Neural-network predictions for materials that may not exist:

BaTc4Sb2O12 in I4/m, tetragonal by ML-r2SCAN+U => me* 7 m₀
In5As11O24 in C2, monoclinic by ML-r2SCAN+rVV10 => me* 1.8 m₀
RbSrIn2Sb2F17 in P-3c1, trigonal by ML-r2SCAN => me* 1.1 m₀
Li5KSe3 in C2/c, monoclinic by ML-r2SCAN => me* 0.4 m₀
Na2AlTaO5 in Cc, monoclinic by ML-r2SCAN => me* 0.9 m₀
Rb2TiGe3O9 in P6_3/m, hexagonal by ML-r2SCAN => me* 1.9 m₀
Tl2KPdF6 in P2_1, monoclinic by ML-r2SCAN => me* 7 m₀
LaAcO2S in P3m1, trigonal by ML-r2SCAN+rVV10 => me* 0.8 m₀
Ba6ZrTeSeO9 in Pmm2, orthorhombic by ML-r2SCAN+rVV10 => me* 0.8 m₀
BaLi2Ge9Te3S8 in R3 by ML-r2SCAN => me* 0.6 m₀
Ca4HfZrO8 in Pbam, orthorhombic by ML-r2SCAN => me* 0.9 m₀
KNpTlGaPb4Br14 in R3, rhombohedral by ML-r2SCAN+rVV10 => me* 12 m₀
BaSO4·H2O in C2/c, monoclinic by ML-r2SCAN => me* 0.5 m₀
Ge17H14O5S in P-1, triclinic by ML-r2SCAN+rVV10 => me* 1.0 m₀
TiOBrF in Cmcm, orthorhombic by ML-r2SCAN+rVV10 => me* 1.1 m₀
GdCu2O4 in I41/a by ML-r2SCAN => me* 1.2 m₀
C13F18ClNO2Mo in P-1, triclinic by ML-r2SCAN+rVV10 => me* 16 m₀
RbNpN2 in C2/m, monoclinic by ML-r2SCAN => me* 3 m₀
LaAlB2P8 in R3, rhombohedral by ML-r2SCAN => me* 0.6 m₀
HgMnGe2Te2O12 in P-3, trigonal by ML-r2SCAN+U => me* 0.3 m₀
Ba2LaGa2SbO9 in Fmm2 by ML-r2SCAN => me* 0.4 m₀
NASICON-type NaTi2(AsO4)3 by ML-r2SCAN => me* 8 m₀
CuAs2O6 in C2/c, monoclinic by ML-r2SCAN => me* 6 m₀
taaffeite (Mg3BeAl8O16) by ML-r2SCAN => me* 0.4 m₀